Estimates for ideal, clean interfaces

ML-r2SCAN+rVV10 gives the Sc2S3(001) [Fddd]/KErS2(10-11) [R-3m] interface a work of separation of 0.59 J/m². ML-r2SCAN+rVV10 predicts that CuZn(110) on ZnWO4(010) (wolframite structure) (remark: this method failed a lab check: a work of adhesion's change between two substrates) has a work of separation of 0.67 J/m². ML-r2SCAN+rVV10 predicts that P-3m1 CaZn2As2(10-11) on Pnma YCuS2(100) has a work of separation of 0.56 J/m². ML-r2SCAN+rVV10 gives P21/c SrBiO3(10-1) on R-3m RbDyO2(0001) a work of separation of 0.51 J/m². ML-r2SCAN+rVV10 predicts that the Ti5Si3(10-10) [P63/mcm]/Au(111) [Fm-3m] interface has a work of separation of 3.69 J/m². ML-r2SCAN+rVV10 predicts that 4H SiC(11-20) on C2/c YNbO4(010) has a work of separation of 2.62 J/m². ML-r2SCAN+rVV10 predicts that the FeCo(110) [Pm-3m]/RbDyS2(0001) [R-3m] interface (remark: this method failed a lab check: work of separation) has a work of separation of 0.39 J/m². ML-r2SCAN+rVV10 gives the Dy(0001) [P63/mmc]/SiC(110) [F-43m] interface (remark: this method failed a lab check: work of separation) a work of separation of 3.69 J/m². ML-r2SCAN+rVV10 predicts that the MgPd(110) [Pm-3m]/CuInS2(110) [I-42d] interface (remark: this method failed a lab check: work of separation) has a work of separation of 1.44 J/m². ML-r2SCAN+rVV10 predicts that the TiO(20-1) [C2/m]/LaSb(100) [Fm-3m] interface has a work of separation of 1.16 J/m². ML-r2SCAN+rVV10 gives Cmcm ZrTe5(010) on I4/mmm Gd2BiO2(101) a work of separation of 1.05 J/m². ML-r2SCAN+rVV10 predicts that the PrB6(111) [Pm-3m]/Ti3B4(001) [Immm] interface has a work of separation of 2.59 J/m². ML-r2SCAN+rVV10 predicts that the Ta4N5(100) [I4/m]/HfO2(111) [Fm-3m] interface (remark: this method failed a lab check: work of separation) has a work of separation of 1.54 J/m². ML-r2SCAN+rVV10 predicts that the KPrO2(10-14) [R-3m]/BaTiF6(10-10) [R-3m] interface has a work of separation of 0.65 J/m². ML-r2SCAN+rVV10 predicts that the NaN3(01-12) [R-3m]/BaI2(101) [Pnma] interface has a work of separation of 0.4 J/m². ML-r2SCAN+rVV10 gives P4/mmm MnIr(101) on Pm-3n V3Si(100) a work of separation of 4.49 J/m².